Rough figures, taken from calculations and perturbed at random

According to approximate HSE06, a B_C substitution next to interstitial F in 4H-SiC has a ε(0/-2) referenced to the valence band edge of 2.48 eV.